Estimated by a model fitted to DFT

## h-boron nitride, vacancy–hafnium defect pair (V_B–Hf_B)
surrogate hybrid DFT (HSE06) results
complex binding energy (Hf_B⁺ + V_B⁰ -> (Hf_B–V_B)⁺, positive if bound): 3.23 eV

## monoclinic HfO2 (P21/c), Ti on Hf's site next to interstitial Cr
estimated hybrid DFT (HSE06) results
complex binding energy (Ti_Hf⁰ + Cr_i²⁺ -> (Ti_Hf–Cr_i)²⁺, positive if bound): 0.54 eV

## silicon-I, manganese–silver defect pair (Mn_i–Ag_Si)
ML-predicted hybrid DFT (HSE06) results
complex binding energy (Ag_Si⁻ + Mn_i⁰ -> (Ag_Si–Mn_i)⁻, positive if bound): 1.85 eV

## monoclinic zirconia, scandium–molybdenum defect pair (Sc_Zr–Mo_Zr)
ML-predicted hybrid DFT (HSE06) results
complex binding energy (Mo_Zr⁺ + Sc_Zr⁻ -> (Mo_Zr–Sc_Zr)⁰, positive if bound): 0.3 eV